Machine-learning estimates for materials that may not exist.

crystal  symmetry  case  functional  remark  result
Al21Sb14Te3P5  F-43m, #216  phosphorus self-interstitial (P_i), under the most favorable growth conditions for the defect  ML-r2SCAN with HSE06 band edges  further charges may be stable  midgap formation energy 2.73 eV
Ga2CdGeN4  Pmn2_1, #31  phosphorus atom occupying a nitrogen lattice site (P_N), under the most favorable growth conditions for the defect  ML-r2SCAN with HSE06 band edges  further charges may be stable  midgap formation energy 2.30 eV
TlKGeSe3  C2/m, #12  gallium atom occupying a germanium lattice site (Ga_Ge), under the most favorable growth conditions for the defect  ML-r2SCAN+rVV10 with HSE06 band edges  further charges may be stable  midgap formation energy 0.12 eV
V3NdYb2O12  P2_1/c, #14  titanium atom occupying a vanadium lattice site (Ti_V)  an ML model of the study of a defect (r2SCAN, against HSE06's band edges, with one trapped carrier's self-interaction removed)  further charges may be stable  defect formation energy E_f (E_F at midgap, most favorable chemical potentials) 1.26 eV
BiS2  C2/m  Th on Bi's site  an ML model of the study of a defect (r2SCAN+rVV10, against HSE06's band edges, with one trapped carrier's self-interaction removed)  further charges may be stable  defect formation energy E_f (E_F at midgap, most favorable chemical potentials) 0.78 eV
LuY3O6  C2  Fe on Lu's site, in the growth that favours it most  ML-r2SCAN with HSE06 band edges  further charges may be stable  midgap formation energy 1.13 eV
KZnScS3  Cmcm  Zn-on-K antisite defect, in the growth that favours it most  ML-r2SCAN with HSE06 band edges  further charges may be stable  midgap formation energy 1.49 eV
Li2NaK3I6  R3m, #160  antisite potassium on the lithium sublattice (K_Li), under the most favorable growth conditions for the defect  ML-r2SCAN with HSE06 band edges  further charges may be stable  midgap formation energy 0.47 eV
Pd3B7O13Br  R3, #146  oxygen self-interstitial (O_i), under the most favorable growth conditions for the defect  ML-r2SCAN with HSE06 band edges  further charges may be stable  midgap formation energy 2.84 eV
HfO2  Pnma  Nb on Hf's site, in the growth that favours it most  ML-r2SCAN with HSE06 band edges  further charges may be stable  midgap formation energy 0.60 eV
MgAg2SiSe3S  Cm, #8  scandium atom occupying a magnesium lattice site (Sc_Mg), under the most favorable growth conditions for the defect  ML-r2SCAN with HSE06 band edges  further charges may be stable  midgap formation energy 1.21 eV
Th3SCl7  P3m1, #156  interstitial hydrogen (H_i), under the most favorable growth conditions for the defect  ML-r2SCAN+rVV10 with HSE06 band edges  further charges may be stable  midgap formation energy 0.76 eV
V3GaO9  C2/c, #15  antisite gallium on the vanadium sublattice (Ga_V), under the most favorable growth conditions for the defect  ML-r2SCAN with HSE06 band edges  further charges may be stable  midgap formation energy 3.49 eV
ordered Zn0.75Mg0.25Te  I-42m, #121  vacancy on the zinc sublattice (V_Zn), under the most favorable growth conditions for the defect  ML-r2SCAN+rVV10 with HSE06 band edges  further charges may be stable  midgap formation energy 0.60 eV
LaNaTe2  R-3m, #166  vacancy on the lanthanum sublattice (V_La), under the most favorable growth conditions for the defect  ML-r2SCAN+rVV10 with HSE06 band edges  further charges may be stable  midgap formation energy 1.99 eV
ordered Ba2AgBiTe0.5S4.5  R3m, #160  antisite barium on the bismuth sublattice (Ba_Bi), under the most favorable growth conditions for the defect  ML-r2SCAN with HSE06 band edges  further charges may be stable  midgap formation energy 0.28 eV
hercynite (iron aluminate)  -  manganese atom occupying an iron lattice site (Mn_Fe)  an ML model of the study of a defect (r2SCAN, against HSE06's band edges)  further charges may be stable  defect formation energy E_f (E_F at midgap, most favorable chemical potentials) 0.64 eV
InHg2CuS4  Pmn2_1, #31  aluminum atom occupying an indium lattice site (Al_In), under the most favorable growth conditions for the defect  ML-r2SCAN with HSE06 band edges  further charges may be stable  midgap formation energy 0.10 eV
germanium diselenide  I-42d, #122  vacancy on the selenium sublattice (V_Se), under the most favorable growth conditions for the defect  ML-r2SCAN+rVV10 with HSE06 band edges  further charges may be stable  midgap formation energy 1.04 eV
ordered In1.5Ga0.5S3  Ia-3, #206  antisite gallium on the indium sublattice (Ga_In), under the most favorable growth conditions for the defect  ML-r2SCAN with HSE06 band edges  further charges may be stable  midgap formation energy 0.25 eV
In3ScSe6  R3, #146  vacancy on the scandium sublattice (V_Sc), under the most favorable growth conditions for the defect  ML-r2SCAN with HSE06 band edges  further charges may be stable  midgap formation energy 1.47 eV
zinc silicon arsenide  I-42d, #122  antisite arsenic on the silicon sublattice (As_Si), under the most favorable growth conditions for the defect  ML-r2SCAN with HSE06 band edges  further charges may be stable  midgap formation energy 0.92 eV
stannite SnCdAg2S4  -  lithium atom occupying a cadmium lattice site (Li_Cd), under the most favorable growth conditions for the defect  ML-r2SCAN+rVV10 with HSE06 band edges  further charges may be stable  midgap formation energy 0.32 eV
CoBe3Se4  P-43m, #215  vacancy on the beryllium sublattice (V_Be), under the most favorable growth conditions for the defect  ML-r2SCAN with HSE06 band edges  further charges may be stable  midgap formation energy 0.68 eV
Cu2ZnSiTe4  I-42m  Dy on Cu's site, in the growth that favours it most  ML-r2SCAN+rVV10 with HSE06 band edges  further charges may be stable  midgap formation energy 3.06 eV
Ruddlesden-Popper Ti2Ca3O7  -  aluminum atom occupying a titanium lattice site (Al_Ti)  an ML model of the study of a defect (r2SCAN, against HSE06's band edges)  further charges may be stable  defect formation energy E_f (E_F at midgap, most favorable chemical potentials) 0.11 eV
CdAg2B6PbS13  I-42m, #121  copper atom occupying a cadmium lattice site (Cu_Cd), under the most favorable growth conditions for the defect  ML-r2SCAN+rVV10 with HSE06 band edges  further charges may be stable  midgap formation energy -0.04 eV
VNbCu6Po8  P-42m, #111  vacancy on the vanadium sublattice (v_V), under the most favorable growth conditions for the defect  ML-r2SCAN+rVV10 with HSE06 band edges  further charges may be stable  midgap formation energy 1.44 eV
AcH2I  P-3m1, #164  tellurium atom occupying an iodine lattice site (Te_I)  an ML model of the study of a defect (r2SCAN+rVV10, against HSE06's band edges)  further charges may be stable  defect formation energy E_f (E_F at midgap, most favorable chemical potentials) 2.46 eV
antimony phosphate  P2_1/m, #11  interstitial hydrogen (H_i), under the most favorable growth conditions for the defect  ML-r2SCAN+rVV10 with HSE06 band edges  further charges may be stable  midgap formation energy 1.25 eV
CeNaS2  R-3m, #166  oxygen atom occupying a sulfur lattice site (O_S), under the most favorable growth conditions for the defect  ML-r2SCAN+rVV10 with HSE06 band edges  further charges may be stable  midgap formation energy 1.01 eV
Zn2TeSe  R3m  N on Se's site, in the growth that favours it most  ML-r2SCAN+rVV10 with HSE06 band edges  further charges may be stable  midgap formation energy 1.55 eV